| Formula | Symmetry | Theory | Minimum lattice thermal conductivity [W/(m K)] |
|---|---|---|---|
| MgZn2N2 | P-3m1 | ML-r2SCAN meta-GGA | 1.53 |